# Surrogate-model predictions

We ran ML-HSE06 + SOC on the interface of indium arsenide with In0.25Al0.4375Ga0.3125Sb (substrate: InAs(001)) (remark: this method failed a lab check) and found that its electron barrier from the first layer into the second is 1.28 eV. When the interface of gallium nitride with In0.25Al0.625Ga0.125N (substrate: GaN(10−10)) is calculated with ML-HSE06 + SOC (remark: this method failed a lab check), the electron barrier from the first layer into the second is -0.03 eV. We ran ML-HSE06 + SOC on the interface of Si0.6875Ge0.1875Sn0.125 with Si1−xPtx (x = 0.75) (substrate: Si0.75Ge0.25(001)) (remark: this method failed a lab check) and found that its electron barrier from the first layer into the second is 0.03 eV. When the interface of InAs1−xPx (x = 0.1875) with gallium antimonide (substrate: InAs0.6875P0.3125(001)) is calculated with ML-HSE06 + SOC (remark: this method failed a lab check), the electron barrier from the first layer into the second is 0.89 eV. When Si/AlAs0.8125P0.1875 on Si0.375Ge0.625(001) is calculated with ML-HSE06 + SOC (remark: this method failed a lab check), the electron barrier from the first layer into the second is 0.48 eV. We ran ML-HSE06 + SOC on the interface of In0.375Ga0.625As0.3125P0.6875 with AlAs1−xSbx (x = 0.125) (substrate: AlAs0.5P0.5(001)) (remark: this method failed a lab check) and found that its electron barrier from the first layer into the second is -0.21 eV. When the interface of InxAl1−xP (x = 0.1875) with AlAs1−xSbx (x = 0.25) (substrate: GaAs(001)) is calculated with ML-HSE06 + SOC (remark: this method failed a lab check), the electron barrier from the first layer into the second is 0.21 eV. We ran ML-HSE06 + SOC on the interface of GaP1−xSbx (x = 0.625) with AlxGa1−xAs (x = 0.1875) (substrate: GaAs(001)) (remark: this method failed a lab check) and found that its electron barrier from the first layer into the second is -0.15 eV. When the interface of In0.0625Al0.5Ga0.4375N with aluminum nitride (substrate: ZnO(0001)) is calculated with ML-HSE06 + SOC (remark: this method failed a lab check), the electron barrier from the first layer into the second is 0.96 eV. We ran ML-HSE06 + SOC on the interface of AlxGa1−xAs (x = 0.8125) with ZnxCd1−xSe (x = 0.8125) (substrate: GaAs(001)) (remark: this method failed a lab check) and found that its electron barrier from the first layer into the second is -0.42 eV. When In0.125Ga0.875As0.5625Sb0.4375/GaAs0.6875Sb0.3125 on InP(001) is calculated with ML-HSE06 + SOC (remark: this method failed a lab check), the electron barrier from the first layer into the second is -0.04 eV. We ran ML-HSE06 + SOC on the interface of MgxZn1−xO (x = 0.1875) with In0.1875Al0.1875Ga0.625N (substrate: GaN(10−10)) (remark: this method failed a lab check) and found that its electron barrier from the first layer into the second is -0.16 eV. We ran ML-HSE06 + SOC on In0.875Al0.125As0.25P0.75/In0.25Al0.75As on InP(001) (remark: this method failed a lab check) and found that its electron barrier from the first layer into the second is 0.47 eV. When the interface of gallium arsenide with InxGa1−xAs (x = 0.1875) (substrate: GaAs0.3125Sb0.6875(001)) is calculated with ML-HSE06 + SOC (remark: this method failed a lab check), the electron barrier from the first layer into the second is -0.11 eV. We ran ML-HSE06 + SOC on the interface of ZnxCd1−xSe (x = 0.6875) with magnesium sulfide (substrate: Zn0.875Cd0.125Se(001)) (remark: this method failed a lab check) and found that its electron barrier from the first layer into the second is 0.95 eV. When the interface of In0.5Ga0.5As0.125Sb0.875 with In0.3125Ga0.6875As0.25Sb0.75 (substrate: GaSb(001)) is calculated with ML-HSE06 + SOC (remark: this method failed a lab check), the electron barrier from the first layer into the second is -0.11 eV. When the interface of indium phosphide with InxAl1−xAs (x = 0.4375) (substrate: ZnSe0.375Te0.625(001)) is calculated with ML-HSE06 + SOC (remark: this method failed a lab check), the electron barrier from the first layer into the second is 0.31 eV. When In0.25Ga0.75As0.375P0.625/Al0.375Ga0.625P on GaP(001) is calculated with ML-HSE06 + SOC (remark: this method failed a lab check), the electron barrier from the first layer into the second is -0.11 eV. When ZnS0.25Se0.75/In0.1875Al0.8125P0.0625Sb0.9375 on ZnSe0.9375Te0.0625(110) is calculated with ML-HSE06 + SOC (remark: this method failed a lab check), the electron barrier from the first layer into the second is -0.08 eV. When the interface of gallium nitride with InxAl1−xN (x = 0.3125) (substrate: In0.1875Ga0.8125N(0001)) is calculated with ML-HSE06 + SOC (remark: this method failed a lab check), the electron barrier from the first layer into the second is -0.05 eV. We ran ML-HSE06 + SOC on the interface of In0.0625Ga0.9375As0.75P0.25 with AlxGa1−xAs (x = 0.75) (substrate: AlP0.75Sb0.25(001)) (remark: this method failed a lab check) and found that its electron barrier from the first layer into the second is 0.12 eV. When the interface of InxGa1−xSb (x = 0.0625) with Al0.6875Ga0.3125As0.4375Sb0.5625 (substrate: GaSb(001)) is calculated with ML-HSE06 + SOC (remark: this method failed a lab check), the electron barrier from the first layer into the second is 0.28 eV. When the interface of AlxGa1−xAs (x = 0.125) with Al0.0625Ga0.9375As0.8125P0.1875 (substrate: GaAs(001)) is calculated with ML-HSE06 + SOC (remark: this method failed a lab check), the electron barrier from the first layer into the second is 0.05 eV. When the interface of silicon with GaAs0.75P0.125Sb0.125 (substrate: Si0.95Ge0.05(001)) is calculated with ML-HSE06 + SOC (remark: this method failed a lab check), the electron barrier from the first layer into the second is 0.41 eV.